Formula, Symmetry, Case, Theory, Remark, Result
Pt2As (10-10), "P6_3/mmc, No. 194", -, ML-r2SCAN, -, work function φ 5.1 eV
CuCo4Zr5, "P4/mmm, No. 123", -, ML-r2SCAN, -, plasma frequency 3.5 eV
amorphous Zn64Te36 oxide, -, -, ML-r2SCAN+rVV10, a learned potential made the glass, density ρ 5.6 g/cm^3
AgGaTe2, I-42d, -, ML-r2SCANh, -, static k value 11
La12Si4Te3H2Se3, C2/m, -, ML-HSE06, -, predicted energy band gap 0.0 eV
amorphous Ag68Zn20Hf12 oxide, -, -, ML-r2SCAN with HSE06's shift, a learned potential made the glass; this method failed a lab check, predicted Tauc optical gap 2.1 eV
CoTl on amorphous Al2O3, -, -, ML-r2SCAN, a learned potential made the glass, unrelaxed work of separation 0.3 J m⁻²
hafnium disilicide on a cadmium sulfide (0001) substrate, -, -, ML-r2SCAN with HSE06 band edges, this method failed a lab check, electron injection barrier -0.3 eV
"amorphous Si–Zr–O–N (20 at.% Si, 15.7 at.% Zr, 50.2 at.% O and 14.1 at.% N)", -, -, ML-r2SCAN+rVV10, a learned potential made the glass, Young modulus 112 GPa
Ca6Ni5O15, P21, -, ML-r2SCAN+U and HSE06, -, ε_∞ 5.1
Ni(001) on TiC(110) (rock salt structure), -, -, ML-r2SCAN+rVV10, this method failed a lab check, work of separation (WoS) 4.9 J m⁻²
"amorphous Si–Nb–La–B–O (20.2 at.% Si, 5.7 at.% Nb, 4.4 at.% La, 3.4 at.% B and 66.3 at.% O)", -, -, ML-r2SCAN+rVV10, a learned potential made the glass, density ρ 3.2 g/cm^3
Ag7Ir, "Fm-3m, No. 225", "interstitial Ag (Ag_i) diffusion, path: the easiest", ML-r2SCAN on a learned potential's paths, -, migration energy barrier 0.2 eV
PSn2, Pna21, (100) surface, ML-r2SCAN, -, surface energy σ 0.4 J m⁻²
9R-NiCsF3 (01-12), -, from the bulk band edges, ML-HSE06, -, valence band maximum below the vacuum level 7.1 eV
VMg2N3, "Cc, No. 9", -, ML-HSE06, -, predicted energy band gap 2.7 eV